* tetragonal Na2CuSbSe4 [I-42m]: ML-r2SCAN+rVV10 shear modulus μ 10.1 GPa
* tetragonal ordered MgGe0.5Si0.5As2 [I-42m]: ML-r2SCAN, quasi-harmonic to first order r²SCAN orientation-averaged coefficient of linear thermal expansion at room temperature 5.6 ppm/°C
* tetragonal ScRh2C (112) surface [I4/mmm]: ML-r²SCAN surface energy 1.59 J/m^2
* rhombohedral Ba2ZrZn6Al [R-3m]: ML-r²SCAN incompressibility 53 GPa
* KBa2Ag3Te6 [Pmmn]: ML-r2SCAN+rVV10 E_f -0.92 eV/atom
* amorphous Si0.5Y0.5O1.27N0.32–Si3Ge interface: ML-r2SCAN with hybrid band edges (remark: a learned potential made the glass; this method failed a lab check) conduction-band edge of the insulator above that of the semiconductor 2.20 eV
* Y0.5Bi0.5ScO3/Sr0.5Ca0.5SnO3 interface, strained to SrTiO3 (001): an ML model of a dielectric-dependent hybrid + SOC (remark: this method failed a lab check) conduction-band edge of the second layer above that of the first layer -1.05 eV
* monoclinic Sc2Si2O7(110)/tetragonal Si3Ge(210) [diamond structure (310)] heterointerface: ML-r2SCAN+rVV10 with HSE06 band edges valence-band edge of the film above that of the substrate -4.58 eV